Estimates, from a fitted model

Columns: ML-estimated shear modulus [gigapascals]; ML-estimated thermal conductivity [W/(cm K)]; ML-estimated Vickers hardness [GPa]; ML-estimated bulk modulus K [GPa]; ML-estimated highest phonon frequency [cm-1]
Pd$_{0.8}$Ni$_{0.2}$, 57 0.78 1.36 187 235
CoPdN, 72 0.303 6.0 215 688
P2$_{1}$/m Fe$_{4}$SiTeCl$_{2}$O$_{7}$, 31 0.0176 4.19 69 940
Gd$_{2}$CaAl$_{2}$O$_{7}$, 110 0.0297 12.1 179 745
Lu$_{2}$Te$_{0.06}$O$_{2.94}$, 72 0.072 11.3 154 637
Zr$_{2}$AlCr$_{4}$, 66 0.058 8.4 132 383
CaRuF$_{6}$, 13 0.0170 2.94 12.5 636
Ti$_{0.177}$Si$_{0.708}$Cr$_{0.112}$O$_{0.0018}$, 130 0.184 10.0 152 438